Estimates, from a fitted model

Columns: ML-estimated bandgap [eV]; ML-estimated bulk modulus B [GPa]
NaCu3TiSe4 = 1.79 43
In0.09Ga0.91P = 2.24 80
BaLi4Pr2O6 = 4.88 90
CaZrO0.39S2.61 = 2.36 79
PdSeS0.3O0.7 = 1.14 42
P0.99Sb0.01 = 0.37 26
Cu2CdTeO6 = 2.43 110
Pb0.9Ba0.1Bi2Se4 = 0.40 46
Nb2Cd2S7 = 1.39 49
Cu1.91Zn0.09O = 2.40 110
Sr3SbBO3 = 2.58 51
Tb2GeSeO4 = 2.97 120
VAgP2Se1.2S4.8 = 1.06 29
BaSr0.92GeTe0.08 = 0.64 29
InGeAlSe = 1.40 59
CsP3CoC3 = 1.95 32
KZn2AlCl2S3 (space group No. 155) = 4.63 23
La1.1Bi0.9S3 = 1.03 60
ErIn2.7Bi0.3S6 = 1.56 62
K6SnMoS8 (space group No. 216) = 2.12 20
Ba3Rh2Cu2F16 = 2.91 55
Pr0.4Lu0.6VO4 (space group No. 141) = 3.49 130
Ce3Ag0.486Li0.324SnS7 = 2.03 60
La4MgGeS3N4 = 2.47 90